Please note that all values here are machine-learned estimates of the indicated method's results, not actual calculations or measurements. Some random noise has been added.

We report the estimated r2SCAN relaxed film-substrate work of separation for the Cr(110)/Ni2Si(100) (Co2Si structure) interface with an amount of Si equivalent to 2/3 ML (remark: not checked against measurements) as 3.18 J/m2.
Q: What is the estimated r2SCAN work of separation (relaxed separated slabs minus the joined interface, per unit area, with the impurity on its preferred side) for an overlayer of W(110) on Pd2Si(10-11) (Fe2P structure) with 0.17 ML of S at the buried interface (remark: not checked against measurements)? A: 2.1 J/m².
The estimated r2SCAN+rVV10 interfacial work of separation for an overlayer of Cd(0001) on B-ended AlB2(0001) (aluminium diboride structure) with 12.9 atoms of Ti per square nanometre at the buried interface (remark: this method has passed no lab check, and failed one on pairs that react) is about 3.09 J/m2.
Next is Ag(111) deposited over 5.4 N atoms per square nanometre on ZrO2(001) (tetragonal zirconia structure) (remark: not checked against measurements), where estimated r2SCAN puts the relaxed work of separation (impurity left on the energetically preferred surface) at 0.21 J/m2.
Evaluating the film-substrate work of separation (including relaxation, with the impurity remaining on the surface where it is more stable) for the Al(001)/molybdenum disilicide-type MoSi2(001) boundary decorated with B at an areal density of 6.5 nm^-2 (remark: not checked against measurements) with estimated r2SCAN gives 1.9 J/m2.
For Pt-ended PtCoO2(0001) (delafossite structure) coated with Ir(111), with C at 3/4 monolayer coverage at the boundary (remark: not checked against measurements), we find the estimated r2SCAN work of adhesion (energy per area to part the interface into relaxed surfaces, leaving the impurity where the energy is lower) to be 4.2 J/m2.
In the estimated r2SCAN+rVV10 description of Cu(111) bonded to SrO-ended cubic perovskite-type SrTiO3(001) with 0.47 ML of Mg in between (remark: this method failed a lab check: a work of adhesion's change between two substrates), the relaxed work of separation (cost per unit area of detaching the film, with the impurity on the more favourable face) is about 1.2 J/m².
With estimated r2SCAN, the impurity-modified work of separation for a film of Sr(001) on rock salt-type ZrC(001) with 1.0e15 atoms/cm² of H at the interface (remark: not checked against measurements) is 0.84 J/m².
For the work of separation (relaxed, with the impurity staying on whichever surface gives the lower energy) of the Cd(0001)/RhSi(001) (FeSi structure) boundary decorated with 6.4 S atoms per square nanometre (remark: this method has passed no lab check, and failed one on pairs that react), estimated r2SCAN+rVV10 yields 1.1 J/m2.
In estimated r2SCAN, the interfacial work of separation (both surfaces relaxed, impurity retained by the one that binds it more strongly) associated with the Ir(001)/β-gallia-type Ga2O3(100) stack with Ti impurities at 8.5e14 cm⁻² between the layers (remark: not checked against measurements) is 2.3 J/m².
